# Estimates from a network trained on simulations for known or invented materials (not first-principles results)

Crystal	Symmetry	Functional	Result
Sr₂HoWO₆	P2₁/c	ML-r2SCAN shifted to the HSE06 gap	ideal solar conversion efficiency of a 0.5 micron thick PV cell without phonon-assisted absorption 14.3 %
Na2Ca2Se3	C2/c	ML-r2SCAN shifted to the HSE06 gap	ideal solar conversion efficiency of a 0.5 micron thick PV cell without phonon-assisted absorption 0.7 %
K₂Pd(CAs)₄	P2₁/c	ML-r2SCAN meta-GGA	universal anisotropy 2.13
HgAs2Se2Cl2	C2/m	ML-r2SCAN+rVV10	energy separation ΔE to the next valence band 0.509 eV